Estimates for ideal, clean interfaces

Re(0001) on top of TaB(111) by ML-predicted r2SCAN+rVV10 (remark: this method has passed no lab check, and failed one on pairs that react) -> separation work 5.1 J/m2